Estimated by a model fitted to DFT

At the surrogate r2SCAN+rVV10 level, P-62m Pd2Si(10-10) on Cmcm VB(111) shows a work of interfacial separation of 3.5 J/m^2.

At the surrogate r2SCAN+rVV10 level, P-3m1 Ag2F(01-11) on Fm-3m Pt(111) shows a work of interfacial separation of 2.2 J/m^2.